{"formula": "cubic LaPb3 (110) on top of cubic Si (100)", "xc": "ML-r2SCAN+rVV10 with HSE06 band edges", "remark": "this method failed a lab check", "Schottky barrier height for electrons [eV]": 0.5}
{"formula": "P-3m1 HfTe2(0001) on Fd-3m MgAl2O4(100), fit 2", "xc": "ML-r2SCAN+rVV10 with HSE06 band edges", "remark": "this method failed a lab check", "Schottky barrier height for electrons [eV]": 2.9}
{"formula": "cubic SrTl (110) on top of trigonal ZrS2 (0001)", "xc": "ML-r2SCAN+rVV10 with HSE06 band edges", "remark": "this method failed a lab check", "Schottky barrier height for electrons [eV]": 0.2}
{"formula": "orthorhombic NiGe (101) on top of trigonal AgScSe2 (0001)", "xc": "ML-r2SCAN+rVV10 with HSE06 band edges", "remark": "this method failed a lab check", "Schottky barrier height for electrons [eV]": 0.8}
{"formula": "Imm2 Cu2SnTe3(121) on Cmc21 Si2N2O(100)", "xc": "ML-r2SCAN+rVV10 with HSE06 band edges", "remark": "this method failed a lab check", "Schottky barrier height for electrons [eV]": 3.8}
{"formula": "Cmcm BaPd(010) on R-3c Cr2O3(0001)", "xc": "ML-r2SCAN+rVV10 with HSE06 band edges", "remark": "this method failed a lab check", "Schottky barrier height for electrons [eV]": 1.3}
{"formula": "cubic NbN (100) on top of orthorhombic Ba2PdF6 (111)", "xc": "ML-r2SCAN+rVV10 with HSE06 band edges", "remark": "this method failed a lab check", "Schottky barrier height for electrons [eV]": 1.1}
{"formula": "Im-3m W(111) on P63mc BeO(10-10), fit 3", "xc": "ML-r2SCAN+rVV10 with HSE06 band edges", "remark": "this method failed a lab check", "Schottky barrier height for electrons [eV]": 4.7}
{"formula": "cubic SrMg (100) on top of rock-salt LiF (100)", "xc": "ML-r2SCAN+rVV10 with HSE06 band edges", "remark": "this method failed a lab check", "Schottky barrier height for electrons [eV]": 4.3}
{"formula": "hexagonal Ho (10-11) on top of rhombohedral KLuS2 (0001)", "xc": "ML-r2SCAN+rVV10 with HSE06 band edges", "remark": "this method failed a lab check; 4f levels left out", "Schottky barrier height for electrons [eV]": 3.0}
{"formula": "orthorhombic CaAg (001) on top of rhombohedral ZnSnF6 (01-12)", "xc": "ML-r2SCAN+rVV10 with HSE06 band edges", "remark": "this method failed a lab check", "Schottky barrier height for electrons [eV]": 0.1}
{"formula": "hexagonal NbN (10-10) on top of tetragonal HfO2 (001)", "xc": "ML-r2SCAN+rVV10 with HSE06 band edges", "remark": "this method failed a lab check", "Schottky barrier height for electrons [eV]": 2.9}
{"formula": "cubic NbN (100) on top of cubic CdSe (110), coincidence cell 2", "xc": "ML-r2SCAN+rVV10 with HSE06 band edges", "remark": "this method failed a lab check", "Schottky barrier height for electrons [eV]": -0.1}
{"formula": "tetragonal Hf3Si2 (100) on top of orthorhombic RuAs2 (010)", "xc": "ML-r2SCAN+rVV10 with HSE06 band edges", "remark": "this method failed a lab check", "Schottky barrier height for electrons [eV]": 0.0}
{"formula": "cubic Laves phase YNi2 (111) on top of monoclinic Ta2O5 (100)", "xc": "ML-r2SCAN+rVV10 with HSE06 band edges", "remark": "this method failed a lab check", "Schottky barrier height for electrons [eV]": 0.4}
{"formula": "cubic LiZn (111) on top of cubic TiCoSb (110)", "xc": "ML-r2SCAN+rVV10 with HSE06 band edges", "remark": "this method failed a lab check", "Schottky barrier height for electrons [eV]": 0.8}
{"formula": "P63/mmc Ru(0001) on P-3m1 Ge2As2Te5(0001)", "xc": "ML-r2SCAN+rVV10 with HSE06 band edges", "remark": "this method failed a lab check", "Schottky barrier height for electrons [eV]": 0.0}
{"formula": "cubic ScSb (100) on top of trirutile ZnSb2O6 (100)", "xc": "ML-r2SCAN+rVV10 with HSE06 band edges", "remark": "this method failed a lab check", "Schottky barrier height for electrons [eV]": -0.4}
{"formula": "Pmn21 WTe2(001) on Fm-3m BaF2(111)", "xc": "ML-r2SCAN+rVV10 with HSE06 band edges", "remark": "this method failed a lab check", "Schottky barrier height for electrons [eV]": 4.4}
{"formula": "hexagonal Zr (0001) on top of rhombohedral LaAlO3 (11-20)", "xc": "ML-r2SCAN+rVV10 with HSE06 band edges", "remark": "this method failed a lab check", "Schottky barrier height for electrons [eV]": 0.8}
{"formula": "P63/mmc Ti(10-10) on C2/m In2Ge2O7(010)", "xc": "ML-r2SCAN+rVV10 with HSE06 band edges", "remark": "this method failed a lab check", "Schottky barrier height for electrons [eV]": -0.1}
{"formula": "cubic NbN (100) on top of tetragonal Ag2BaGeS4 (100)", "xc": "ML-r2SCAN+rVV10 with HSE06 band edges", "remark": "this method failed a lab check", "Schottky barrier height for electrons [eV]": 0.5}
{"formula": "Pnma ZrGe(001) on R-3m MgCN2(01-12)", "xc": "ML-r2SCAN+rVV10 with HSE06 band edges", "remark": "this method failed a lab check", "Schottky barrier height for electrons [eV]": 2.0}
{"formula": "orthorhombic NbB (010) on top of rhombohedral Ag3AsSe3 (11-20)", "xc": "ML-r2SCAN+rVV10 with HSE06 band edges", "remark": "this method failed a lab check", "Schottky barrier height for electrons [eV]": 0.9}
{"formula": "tetragonal CuAl2 (211) on top of rhombohedral Bi2Te2Se (0001)", "xc": "ML-r2SCAN+rVV10 with HSE06 band edges", "remark": "this method failed a lab check", "Schottky barrier height for electrons [eV]": -0.8}
{"formula": "cubic ZrN (100) on top of mullite-type Bi2Al4O9 (001)", "xc": "ML-r2SCAN+rVV10 with HSE06 band edges", "remark": "this method failed a lab check", "Schottky barrier height for electrons [eV]": 1.0}
{"formula": "bcc Mo (110) on top of CdSb-type ZnAs (001)", "xc": "ML-r2SCAN+rVV10 with HSE06 band edges", "remark": "this method failed a lab check", "Schottky barrier height for electrons [eV]": 0.8}
{"formula": "tetragonal TiAl3 (101) on top of tetragonal ZnP2 (001)", "xc": "ML-r2SCAN+rVV10 with HSE06 band edges", "remark": "this method failed a lab check", "Schottky barrier height for electrons [eV]": 0.8}
{"formula": "α-Th (100) on top of ilmenite-type CaSnO3 (10-14), coincidence cell 2", "xc": "ML-r2SCAN+rVV10 with HSE06 band edges", "remark": "this method failed a lab check", "Schottky barrier height for electrons [eV]": 0.2}
{"formula": "cubic Nb3Al2C (110) on top of wurtz-stannite Cu2CdSiS4 (110)", "xc": "ML-r2SCAN+rVV10 with HSE06 band edges", "remark": "this method failed a lab check", "Schottky barrier height for electrons [eV]": 1.1}
{"formula": "hexagonal Re (0001) on top of trigonal SnS2 (0001)", "xc": "ML-r2SCAN+rVV10 with HSE06 band edges", "remark": "this method failed a lab check", "Schottky barrier height for electrons [eV]": 0.7}
{"formula": "cubic AuZn (110) on top of orthorhombic MgTe2O5 (010)", "xc": "ML-r2SCAN+rVV10 with HSE06 band edges", "remark": "this method failed a lab check", "Schottky barrier height for electrons [eV]": 1.4}